glassy B2O3/ZnO/La2O3-doped SiO2 (8.2 mol% B2O3, 4.4 mol% ZnO and 1.6 mol% La2O3) was studied in ML-r2SCAN+rVV10 (remark: a learned potential made the glass), where its E equals 56 GPa. Fluorine at the oxygen position in Ba2SiO4 in Pnma was studied in ML-HSE06 hybrid DFT (remark: further charges may be stable), where its (0/1-) charge transition level above the VBM equals 5.19 eV. Within ML-r2SCAN meta-GGA, Li in Ag at 900 K is found to have a Gibbs free energy of grain boundary segregation of -0.08 eV. Within ML-r2SCAN meta-GGA, glassy Se57Te39Ge4 (remark: a learned potential made the glass) is found to have a static relative permittivity ε_r of 20.0. Within ML-HSE06 hybrid DFT, Hf2GeC in P63/mmc is found to have an estimated bandgap of 0.00 eV. Within ML-r2SCAN+rVV10, C12H18O5 in P-1 is found to have a CBM effective mass of 9.0 m₀. Within an ML model of the study of adsorption in HSE06+D4 (starting from r2SCAN's structures), the (015) surface of PdV2Mo in Immm is found to have a HSE06-D4 adsorption energy of CO of -2.70 eV. Within ML-r2SCAN meta-GGA, Ca/Mg site exchange in CaMg7O8 in P3m1 (charge: 0) is found to have a ΔE for site exchange of a nearby atom pair of -0.17 eV. Within ML-r2SCAN meta-GGA, SrPb2CSO6 in Fddd is found to have a shear modulus of elasticity of 24.8 GPa. the interface of Hg0.6875Zn0.1875Cd0.125S0.0625Te0.9375 with AlGaSb (18.75% Al), (110) orientation, at the in-plane lattice constant of CdSe0.5625Te0.4375 was studied in ML-HSE06+SOC (remark: this method failed a lab check), where its ΔE_c (Al0.1875Ga0.8125Sb relative to Hg0.6875Zn0.1875Cd0.125S0.0625Te0.9375) equals 0.47 eV. A neutral zirconium monovacancy in ZrCo2Ge2 in I-4m2 (μ_Zr at the Zr-rich limit) was studied in ML-r2SCAN meta-GGA, where its formation energy equals 3.23 eV. Within ML-r2SCAN+rVV10, orthorhombic zirconium pentatelluride (010) on a tetragonal molybdenum disilicide (110) substrate (remark: this method failed a lab check) is found to have a W_sep of 0.85 J/m2.